ML-r²SCAN shifted to the HSE06 gap gives O6PdRaTe (No. 149) a theoretical maximum power conversion efficiency of a 0.5 μm thick solar cell from direct absorption of 1.5 %.
ML-r²SCAN+rVV10 gives MgCdTe2 (P-4m2) a m*_DOS,h of 1.73 mₑ.
ML-r²SCAN predicts that AsCoRu2SeTe (No. 14) has an equivalent Debye temperature for the first phonon frequency moment of 348 K.
ML-r²SCAN+rVV10 with HSE06 band edges predicts that Fm-3m HfO2(111) on P6_3mc CdSe(10-10) has a CBM of HfO2 relative to CdSe of 1.98 eV.
ML-r²SCAN gives CaGa2HfO6 (No. 148) a vibrational energy at 0 K of 65.8 meV/atom.
ML-r²SCAN+rVV10 gives AcBi23Ir7Pd2Sr7 (No. 139) an Im ε_inter at ħω = 3 eV of 12.0.
ML-r²SCAN+rVV10 shifted to the HSE06 gap predicts that Au3AlTiTe4 (P21/m) has a theoretical maximum power conversion efficiency of a 0.5 μm thick solar cell from direct absorption of 22.6 %.
ML-r²SCAN predicts that Al7Ba4Cu3Zn2 (No. 156) has an Im ε_inter at ħω = 5 eV of 4.76.
ML-r²SCAN predicts that Nb3PdS6 (No. 148) has a root mean square (RMS) electron velocity on the Fermi surface of 2.59 ×10⁵ m/s.
ML-r²SCAN+rVV10 predicts that BiGeRhSi (No. 59) has a magnetic moment of 0.000 μ_B/atom.
ML-r²SCAN+rVV10 predicts that amorphous La58In17Zn14Zr11 oxide (remark: a learned potential made the glass) has a mean bond distance of 2.334 Å.
ML-HSE06 gives F6InTi (No. 148) an αel of 8.4 Å³ per formula unit.